Predictions of a model fitted to DFT for possibly hypothetical materials.

Task: estimate the ML-r²SCAN+rVV10 result for amorphous Zr13.8Si10.6Hf9.3Ba6.9O29.7N29.7 (remark: a learned potential made the glass).
Answer: modulus of elasticity 110 GPa

Q: What does ML-r²SCAN+rVV10 give for amorphous In40Al34W26 oxide (remark: a learned potential made the glass)?
A: The modulus of elasticity is 89 GPa.

Task: estimate the ML-r²SCAN+rVV10 result for amorphous Y27.7Nb8.8O63.5 (remark: a learned potential made the glass).
Answer: modulus of elasticity 110 GPa

Task: estimate the ML-r²SCAN+rVV10 result for amorphous SiBN:H (24 at.% Si, 38 at.% B, 13 at.% N and 25 at.% H, density 1.614 g/cm³) (remark: a learned potential made the glass).
Answer: modulus of elasticity 61 GPa

Task: estimate the ML-r²SCAN+rVV10 result for amorphous Te17.7Ta9.5Ba6.8O66 (remark: a learned potential made the glass).
Answer: modulus of elasticity 47 GPa

Q: What does ML-r²SCAN+rVV10 give for amorphous Hf71B29 oxide (remark: a learned potential made the glass)?
A: The modulus of elasticity is 126 GPa.

Q: What does ML-r²SCAN+rVV10 give for amorphous Si14.7Sn14.4Ta3.6O67.3 (remark: a learned potential made the glass)?
A: The modulus of elasticity is 80 GPa.

Q: What does ML-r²SCAN+rVV10 give for amorphous Zr77Ta11Sc7W5 oxide (remark: a learned potential made the glass)?
A: The modulus of elasticity is 128 GPa.

Q: What does ML-r²SCAN+rVV10 give for amorphous Se27Si46Te27 (remark: a learned potential made the glass)?
A: The modulus of elasticity is 27 GPa.

Q: What does ML-r²SCAN+rVV10 give for amorphous GeAsSe (atomic ratio Ge:As:Se = 30:22:48) (remark: a learned potential made the glass)?
A: The modulus of elasticity is 23 GPa.

Task: estimate the ML-r²SCAN+rVV10 result for amorphous SiSbSeS (atomic ratio Si:Sb:Se:S = 13:25:55:7) (remark: a learned potential made the glass).
Answer: modulus of elasticity 16 GPa

Q: What does ML-r²SCAN+rVV10 give for amorphous Bi19.8Mg15.2Zr4.5W1.6O58.8 (remark: a learned potential made the glass)?
A: The modulus of elasticity is 68 GPa.

Task: estimate the ML-r2SCAN result for amorphous TaCoNiY (atomic ratio Ta:Co:Ni:Y = 30:29:29:12) (remark: a learned potential made the glass; the modulus is about 15% above a fully relaxed glass's).
Answer: modulus of elasticity 111 GPa

Task: estimate the ML-r²SCAN+rVV10 result for amorphous P16Si10Se62S12 (remark: a learned potential made the glass).
Answer: modulus of elasticity 13 GPa

Q: What does ML-r²SCAN+rVV10 give for amorphous GeSbTeS (atomic ratio Ge:Sb:Te:S = 16:3:52:29) (remark: a learned potential made the glass)?
A: The modulus of elasticity is 18 GPa.

Task: estimate the ML-r²SCAN+rVV10 result for amorphous Hf13.7La9.1Al6.7Ta5.6O65 (remark: a learned potential made the glass).
Answer: modulus of elasticity 114 GPa